Output of a DFT surrogate for materials that may not exist (not simulated directly).

| formula | symmetry | functional | reflectance at the dip [%] |
|---|---|---|---|
| Ta3Mn8In | P3m1 | ML-r²SCAN | 52.5 |
| Ba5Ag14As16 | I4/mcm | ML-r²SCAN | 34.3 |